Estimates, from a fitted model

# ML-estimated hardness [GPa]; ML-estimated formation enthalpy [eV atom⁻¹]; ML-estimated highest optical mode frequency [cm^-1]; ML-estimated polycrystalline bulk modulus [gigapascals]
BaLi2C: 2.15 0.07 633 29.6
Hf₀.₆₃W₀.₃₇C (Fm3̄m): 23.0 -0.76 645 296
NdPt₃Ge: 4.74 -0.9 248 147
Hf₅Sn₃Pt: 4.85 -0.69 218 136
FH4Br0.95Cl0.05O4: 0.82 -0.48 2784 15.0
Mo₂TiAlO₂: 7.6 -1.6 576 207
PdSbSe₀.₇₅S₀.₂₅: 4.22 -0.45 263 87
Hf1.95C0.05Cu: 4.02 -0.17 259 125
CdSn2Se3: 1.03 -0.49 158 49.8
Mg5Ga4Si9O29: 12.5 -3.0 1092 148
Zn₀.₀₀₆Ru₀.₀₂₃₄AsNi₀.₀₀₆Ir₀.₉₇₈Rh₀.₀₀₂₆ (Pnma): 8.1 -0.32 286 200
TbFeC₂: 10.2 -0.35 965 166
MgSi₂: 5.0 -0.03 412 63
Sn₀.₈₀₇₅Ge₀.₀₄₂₅Bi₀.₀₃₅Sb₀.₁₂Pt: 5.8 -0.53 213 145
Sc₀.₈Hf₀.₂Al₃: 3.05 -0.45 348 94
Cr₂FeCoPd₂P: 5.9 -0.31 363 172
Ti₀.₃₆Hf₀.₆₄C: 27.7 -1.0 631 239
Zn2Si: 6.0 -0.06 263 77
Hf₁₁Ge₈: 6.3 -0.79 265 143
Al3BN: 12.7 -0.57 804 142
K2CdSb: 0.97 -0.40 180 17.7
Sc₀.₈Yb₀.₂BO₃: 9.3 -3.4 1331 161
HfNbMnMoZrC₅: 19.5 -0.60 718 259
V3.6Ge0.4: 7.3 -0.20 325 172